# Predictions of a model fitted to DFT for known or invented materials (not first-principles results)

formula & symmetry & method & remark & result \\
\hline
strontium selenogallate & Fddd & ML-r²SCAN & - & ion-clamped dielectric constant 5.71 \\
interface between BeZr and HfO2 & - & ML-r²SCAN & a learned potential made the glass & work of adhesion Wad for rigid separation 3.64 J m⁻² \\
Li3NpPaNbN6 & P21/m & ML-r²SCAN & - & estimated energy gap 0.55 eV \\
Ca2LaGe4 & Immm & ML-r²SCAN & - & shear elastic modulus 36.9 GPa \\
C2/c LaNbO4(110) on an Immm LiC(011) substrate & - & ML-r²SCAN+rVV10 with HSE06 band edges & - & valence band lineup (film measured from the substrate) -0.35 eV \\
interface between largely disordered Zn3Nb and ZrO2 & - & ML-r²SCAN & a learned potential made the glass; this method failed a lab check & Φm,eff 3.82 eV \\
CaMgF4 & I4_1/a & ML-r²SCAN & - & low-frequency dielectric constant 10.7 \\
P18H20O4 & Amm2 & ML-r²SCAN+rVV10 & - & conduction-band effective mass 1.98 m₀ \\